Ra<sub>3</sub>Nd<sub>2</sub>V<sub>4</sub>ZnO<sub>17</sub> (20-1) in C2/c was studied in ML-r2SCAN meta-GGA, where its E<sub>surf</sub> equals 0.68 J/m².